| formula | symmetry | theory | remark | result |
|---|---|---|---|---|
| (113) Cd$_3$Pd$_2$ surface | C2/m | ML-DFT-r2SCAN | - | work function Φ 4.4 eV |
| SiLaYON glass (23 at.% Si, 11.1 at.% La, 5.5 at.% Y, 39.2 at.% O and 21.1 at.% N) | - | ML-DFT-HSE06 | a learned potential made the glass | estimated bandgap with tail states 4.3 eV |